single-layer SnO/RuAl(110) / ML-r2SCAN+rVV10 with HSE06 band edges (remark: this method failed a lab check) / Ec − EF at the interface: 1.87 eV
P42/mnm MgF2(100) on C2/c Ta2O5(110) / ML-r2SCAN+rVV10 (remark: this method failed a lab check) / work per unit area to separate the interface into two free surfaces: 0.69 J/m^2
single-layer α-In2Se3 (octahedral In down)/NiSi2(110) / ML-r2SCAN+rVV10 / ideal work of separation (unrelaxed): 0.71 J/m^2
Nb(110) (Im-3m) deposited on KNdS2(10-14) (R-3m) / ML-r2SCAN+rVV10 (remark: this method failed a lab check) / work per unit area to separate the interface into two free surfaces: 1.32 J/m^2
GeTaWS7 (space group P2/m) / ML-r2SCAN+rVV10 / elastic shear modulus: 26.4 GPa
KGaBr4 (space group Pnna) / ML-r2SCAN+rVV10 (remark: without LO-TO splitting) / highest optical phonon frequency at Γ: 282 cm-1
PtAuInBi (space group P3m1) / ML-r2SCAN meta-GGA / ħω_p: 5.51 eV
Tl2Sn2TeS4 (space group C2/c) / ML-r2SCAN+rVV10 (remark: without LO-TO splitting) / highest optical phonon frequency at Γ: 337 cm-1
YNb15B16 (space group Cmm2) / ML-r2SCAN meta-GGA / compression modulus: 251 GPa
CaAu5Pt (space group I-4m2) / ML-r2SCAN meta-GGA / enthalpy of formation: -0.39 eV/atom
Hf3Zr21Pt8 (space group Pm-3n) / ML-r2SCAN meta-GGA / intrinsic resistivity at 300 K: 111 μΩ-cm
CoAl(110)/Ni2Si(101) (Co2Si type) interface / ML-r2SCAN+rVV10 (remark: this method failed a lab check) / reversible work per unit area to separate the interface into two free surfaces: 3.87 J/m^2
CaCl2(010) (Pnnm)/CaHCl(001) (P4/nmm) heterojunction / ML-r2SCAN+rVV10 with HSE06 band edges / valence band offset of the film with respect to the substrate: -1.04 eV
Rb3FrAg2H6 (space group P-1) / ML-r2SCAN meta-GGA / effective mass of electrons: 0.67 m_e
FrKRbMg3H9 (space group Cc) / ML-HSE06 hybrid DFT / estimated E_gap: 4.24 eV
HfSiO4 covered by AlMo / ML-r2SCAN meta-GGA (remark: a learned potential made the glass) / work of separation W_sep without relaxation: 1.15 J/m^2